Estimated by a model fitted to DFT

According to estimated r2SCAN+rVV10, C2/m Sr2Ru3O10(10-1) on Pnma Cr3C2(100) has a work of separation of 5.2 J m-2. At the estimated r2SCAN+rVV10 level, Ba2CaWO6(001) [I4/m] with a LiF(100) [Fm-3m] overlayer shows a work of separation of 0.6 J m-2. According to estimated r2SCAN+rVV10, I4/mmm Ba4As2O(110) on I-42m Cu2CdSnTe4(101) has a work of separation of 1.1 J m-2. At the estimated r2SCAN+rVV10 level, Fm-3m NdTe(100) on P21/c Ba2Bi2O5(100) (remark: this method failed a lab check: work of separation) shows a work of separation of 0.9 J m-2. According to estimated r2SCAN+rVV10, TaAs(103) [I4_1md] with a NbN(10-10) [P-6m2] overlayer has a work of separation of 1.1 J m-2. At the estimated r2SCAN+rVV10 level, VTc(111) [Pm-3m] with a Pt2Si(112) [I4/mmm] overlayer shows a work of separation of 4.3 J m-2. At the estimated r2SCAN+rVV10 level, ZnWO4(010) [P2/c] with a Mo3Ge(110) [Pm-3n] overlayer (remark: this method failed a lab check: work of separation) shows a work of separation of 1.7 J m-2. At the estimated r2SCAN+rVV10 level, YNiBi(110) [F-43m] with a VTc(110) [Pm-3m] overlayer (remark: this method failed a lab check: work of separation) shows a work of separation of 2.9 J m-2. According to estimated r2SCAN+rVV10, P63mc BeO(10-10) on F-43m LuNiSb(110) has a work of separation of 0.9 J m-2. According to estimated r2SCAN+rVV10, Fm-3m LaTe(100) on Fm-3m Pd(111) has a work of separation of 3 J m-2. According to estimated r2SCAN+rVV10, RbDyO2(10-11) [R-3m] with a Mn2Au(103) [I4/mmm] overlayer (remark: this method failed a lab check: work of separation) has a work of separation of 1.1 J m-2. According to estimated r2SCAN+rVV10, Cmc21 Ca3Ti2O7(100) on P-4m2 Ga2AsP(100) [zincblende (110)] has a work of separation of 0.9 J m-2. At the estimated r2SCAN+rVV10 level, SrGa4(112) [I4/mmm] with a Ti8C5(01-12) [R-3m] overlayer shows a work of separation of 2.4 J m-2. At the estimated r2SCAN+rVV10 level, the MgF2(110)/Cu3Au(111) interface (remark: this method failed a lab check: a work of adhesion's change between two substrates) shows a work of separation of 0.5 J m-2. At the estimated r2SCAN+rVV10 level, YGe3(001) [Cmcm] with a Zr3Al3C5(0001) [P6_3/mmc] overlayer shows a work of separation of 2.2 J m-2. According to estimated r2SCAN+rVV10, ZnGeAs2(100) [I-42d] with an Au(100) [Fm-3m] overlayer (remark: this method failed a lab check: work of separation) has a work of separation of 1.5 J m-2. According to estimated r2SCAN+rVV10, P63/mmc Zr(0001) on Pm-3m LaCd(100) has a work of separation of 2.3 J m-2. According to estimated r2SCAN+rVV10, I-42d CuAlTe2(103) on P63/mmc MoTe2(0001) has a work of separation of 0.2 J m-2. At the estimated r2SCAN+rVV10 level, P6/mmm MgB2(10-10) on F-43m BN(100) (remark: this method failed a lab check: work of separation) shows a work of separation of 4.2 J m-2. At the estimated r2SCAN+rVV10 level, AuSn4(010) [Ccce] with a PrHg(111) [Pm-3m] overlayer shows a work of separation of 2.1 J m-2. At the estimated r2SCAN+rVV10 level, PdAs2(110) [Pa-3] with an In(101) [I4/mmm] overlayer shows a work of separation of 1.4 J m-2. At the estimated r2SCAN+rVV10 level, P4/mbm Nb3B2(111) on I-42d AgInSe2(110) (remark: this method failed a lab check: work of separation) shows a work of separation of 2.6 J m-2. At the estimated r2SCAN+rVV10 level, Ge(110) [Fd-3m] with a Cr5B3(101) [I4/mcm] overlayer (remark: this method failed a lab check: work of separation) shows a work of separation of 3.4 J m-2. At the estimated r2SCAN+rVV10 level, SrTiO3(100) [Pm-3m] with a NiSb2(110) [Pnnm] overlayer (remark: this method failed a lab check: work of separation) shows a work of separation of 1 J m-2. According to estimated r2SCAN+rVV10, NaCl(100) [Fm-3m] with a Ti2GaC(0001) [P6_3/mmc] overlayer (remark: this method failed a lab check: work of separation) has a work of separation of 0.7 J m-2. According to estimated r2SCAN+rVV10, the BaO-terminated BaTiO3(001)/Pt3Sn(111) interface (remark: this method failed a lab check: a work of adhesion's change between two substrates) has a work of separation of 0.9 J m-2. According to estimated r2SCAN+rVV10, SrSe(100) [Fm-3m] with a HfRu(110) [Pm-3m] overlayer (remark: this method failed a lab check: work of separation) has a work of separation of 1.1 J m-2. According to estimated r2SCAN+rVV10, KYS2(10-14) [R-3m] with a SiGe(110) [F-43m] overlayer has a work of separation of 0.7 J m-2. According to estimated r2SCAN+rVV10, PbS(100) [Fm-3m] with a CuSe2(101) [Pnnm] overlayer (remark: this method failed a lab check: work of separation) has a work of separation of 0.5 J m-2. According to estimated r2SCAN+rVV10, MoO2(001) [P4_2/mnm] with a Th(100) [Fm-3m] overlayer has a work of separation of 3.6 J m-2. At the estimated r2SCAN+rVV10 level, TbN(100) [Fm-3m] with a NbIr(101) [P4/mmm] overlayer (remark: this method failed a lab check: work of separation) shows a work of separation of 2.7 J m-2. According to estimated r2SCAN+rVV10, P21/c Sr2B2O5(100) on R-3 CaSnO3(01-12) has a work of separation of 0.9 J m-2.